Estimated by a model fitted to DFT

{"compound": "Sr2TiO4(001) (I4/mmm)/KMgH3(110) (Pm-3m) interface", "method": "estimated r2SCAN+rVV10", "work of separation per unit area [J m⁻²]": 0.46}
{"compound": "ThIr5(10-10) (P6/mmm)/MnIr(101) (P4/mmm) interface", "method": "estimated r2SCAN+rVV10", "work of separation per unit area [J m⁻²]": 4.67}
{"compound": "Ir(100) (Fm-3m)/PrCd(100) (Pm-3m) interface", "method": "estimated r2SCAN+rVV10", "work of separation per unit area [J m⁻²]": 4.74}
{"compound": "Pm-3n Nb3Sn(100) on Fddd Sc2S3(001)", "method": "estimated r2SCAN+rVV10", "remark": "this method failed a lab check: work of separation", "work of separation per unit area [J m⁻²]": 1.87}
{"compound": "TaRu(101) (P4/mmm)/Ni3P(110) (I-4) interface", "method": "estimated r2SCAN+rVV10", "work of separation per unit area [J m⁻²]": 3.86}
{"compound": "NbP(101) (I4_1md)/GdScO3(001) (Pnma) interface", "method": "estimated r2SCAN+rVV10", "remark": "this method failed a lab check: work of separation", "work of separation per unit area [J m⁻²]": 1.68}
{"compound": "Cu(100) (Fm-3m)/LaNbO4(110) (C2/c) interface", "method": "estimated r2SCAN+rVV10", "remark": "this method failed a lab check: work of separation", "work of separation per unit area [J m⁻²]": 0.88}
{"compound": "Sr2NBr(10-14) (R-3m)/CsGeI3(11-20) (R3m) interface", "method": "estimated r2SCAN+rVV10", "work of separation per unit area [J m⁻²]": 0.27}
{"compound": "FeCo(110) (Pm-3m)/ZrC(100) (Fm-3m) interface", "method": "estimated r2SCAN+rVV10", "work of separation per unit area [J m⁻²]": 2.95}
{"compound": "RhTe(10-10) (P6_3/mmc)/Ti2GaC(0001) (P6_3/mmc) interface", "method": "estimated r2SCAN+rVV10", "work of separation per unit area [J m⁻²]": 3.59}
{"compound": "rock salt-type NbC(001) with an Al(001) overlayer", "method": "estimated r2SCAN+rVV10", "remark": "this method has passed no lab check, and failed one on pairs that react", "interface separation energy [J m⁻²]": 1.7}
{"compound": "LaCd(111) (Pm-3m)/TiIr3(111) (Pm-3m) interface", "method": "estimated r2SCAN+rVV10", "work of separation per unit area [J m⁻²]": 3.42}
{"compound": "OsSb2(010) (Pnnm)/MgMoN2(0001) (P6_3/mmc) interface", "method": "estimated r2SCAN+rVV10", "work of separation per unit area [J m⁻²]": 1.65}
{"compound": "TlI(010) (Cmcm)/InGaZnO4(11-20) (R3m) interface", "method": "estimated r2SCAN+rVV10", "work of separation per unit area [J m⁻²]": 0.54}
{"compound": "F-43m TaRuSb(110) on Pa-3 MgSe2(100)", "method": "estimated r2SCAN+rVV10", "work of separation per unit area [J m⁻²]": 1.98}
{"compound": "KH(100) (Fm-3m)/MoS2(0001) (P6_3/mmc) interface", "method": "estimated r2SCAN+rVV10", "work of separation per unit area [J m⁻²]": 0.3}